| formula | space group | functional | volume [Å3/atom] |
|---|---|---|---|
| C4H8ClN5 | P-1, #2 | ML-r²SCAN+rVV10 | 9.47 |